Machine-learning estimates, not calculations

## 4H-SiC, Cl in place of one C atom next to a K interstitial
ML-predicted HSE06 results
binding energy (positive if they attract) (between neutral defects): 1.46 eV

## θ-Al2O3, Ca_Al-Sn_Al complex
ML-HSE06 results
binding energy for Ca_Al(0) + Sn_Al(+1) → Ca_Al–Sn_Al(+1): 0.18 eV